Estimates, from a fitted model

Columns: ML-estimated thermal conductivity [W m⁻¹ K⁻¹]; ML-estimated bulk modulus K [GPa]; ML-estimated hardness [HV]; ML-estimated average atomic volume [Å³]; ML-estimated energy of formation [eV/atom]
Cd7P10Cl, 2.0, 59, 380, 23, -0.29
Zr1.12Ir0.98In0.54Sb0.36, 4.9, 160, 741, 19.3, -0.87
K6PbO5, 1.6, 40, 160, 19.7, -1.44
Cd0.46H2Sr0.54, 2.0, 36, 240, 13.3, -0.32
EuCoO3, 5.9, 180, 1100, 10.8, -2.42
CeOSbTe2, 0.73, 49, 210, 26, -1.55
V2Ag3SbO8, 1.1, 100, 460, 12.5, -1.55
Ge0.12Mg2Sn0.88, 4.0, 43, 330, 25, -0.27